Learned estimates of DFT results for real and hypothetical materials.

We ran ML-r2SCAN+rVV10 with HSE06 band edges on monolayer MoTe2 on NbS2 (remark: this method failed a lab check) and found that its electron injection barrier is 1.41 eV. We ran ML-r2SCAN+rVV10 with HSE06 band edges on monolayer SnO on Mg(10-10) (remark: this method failed a lab check) and found that its electron injection barrier is 1.48 eV. We ran ML-r2SCAN+rVV10 with HSE06 band edges on ML BiOCl contacted by Sb(0001) (remark: this method failed a lab check) and found that its electron injection barrier is -0.04 eV. When ML WSSe (Se side down) contacted by Fe(110) is calculated with ML-r2SCAN+rVV10 with HSE06 band edges (remark: this method failed a lab check), the electron injection barrier is 0.94 eV. We ran ML-r2SCAN+rVV10 with HSE06 band edges on monolayer WSSe (S side down) on Y(10-10) (remark: this method failed a lab check) and found that its electron injection barrier is 0.76 eV. When monolayer antimonene on Ir(111) is calculated with ML-r2SCAN+rVV10 with HSE06 band edges (remark: this method failed a lab check), the electron injection barrier is 0.98 eV. We ran ML-r2SCAN+rVV10 with HSE06 band edges on ML SnS2 contacted by As(0001) (remark: this method failed a lab check) and found that its electron injection barrier is 0.21 eV. We ran ML-r2SCAN+rVV10 with HSE06 band edges on ML Bi2Te3 contacted by V(110) (remark: this method failed a lab check) and found that its electron injection barrier is -0.60 eV. We ran ML-r2SCAN+rVV10 with HSE06 band edges on monolayer h-BN on Td-WTe2 (remark: this method failed a lab check) and found that its electron injection barrier is 3.49 eV. When ML SnS2 contacted by Pd(110) is calculated with ML-r2SCAN+rVV10 with HSE06 band edges (remark: this method failed a lab check), the electron injection barrier is 0.39 eV. When ML SnS contacted by Cu(110) is calculated with ML-r2SCAN+rVV10 with HSE06 band edges (remark: this method failed a lab check), the electron injection barrier is 0.72 eV. We ran ML-r2SCAN+rVV10 with HSE06 band edges on monolayer Sb2Te3 on Ca2N (remark: this method failed a lab check) and found that its electron injection barrier is -0.28 eV. When ML GaS contacted by Zn(10-10) is calculated with ML-r2SCAN+rVV10 with HSE06 band edges (remark: this method failed a lab check), the electron injection barrier is 0.74 eV. We ran ML-r2SCAN+rVV10 with HSE06 band edges on monolayer ZrNCl on AuAl2(111) (remark: this method failed a lab check) and found that its electron injection barrier is 0.11 eV. When ML α-In2Se3 (octahedral In down) contacted by PtTe2 is calculated with ML-r2SCAN+rVV10 with HSE06 band edges (remark: this method failed a lab check), the electron injection barrier is -0.41 eV. We ran ML-r2SCAN+rVV10 with HSE06 band edges on monolayer α-In2Se3 (octahedral In down) on Ag(110) (remark: this method failed a lab check) and found that its electron injection barrier is -0.57 eV. We ran ML-r2SCAN+rVV10 with HSE06 band edges on ML WSe2 contacted by Ag(100) (remark: this method failed a lab check) and found that its electron injection barrier is 0.59 eV. When ML GaS contacted by Zr(0001) is calculated with ML-r2SCAN+rVV10 with HSE06 band edges (remark: this method failed a lab check), the electron injection barrier is 1.69 eV. We ran ML-r2SCAN+rVV10 with HSE06 band edges on ML α-In2Se3 (tetrahedral In down) contacted by W(111) (remark: this method failed a lab check) and found that its electron injection barrier is 0.38 eV. We ran ML-r2SCAN+rVV10 with HSE06 band edges on monolayer GaTe on TaC(100) (remark: this method failed a lab check) and found that its electron injection barrier is 0.29 eV. When ML MoTe2 contacted by HfTe2 is calculated with ML-r2SCAN+rVV10 with HSE06 band edges (remark: this method failed a lab check), the electron injection barrier is 1.10 eV. When ML α-In2Se3 (tetrahedral In down) contacted by Y(0001) is calculated with ML-r2SCAN+rVV10 with HSE06 band edges (remark: this method failed a lab check), the electron injection barrier is 0.39 eV. When monolayer α-In2Se3 (tetrahedral In down) on NbSe2 is calculated with ML-r2SCAN+rVV10 with HSE06 band edges (remark: this method failed a lab check), the electron injection barrier is 1.34 eV. We ran ML-r2SCAN+rVV10 with HSE06 band edges on ML PtTe2 contacted by Ti2CCl2 (remark: this method failed a lab check) and found that its electron injection barrier is 0.76 eV.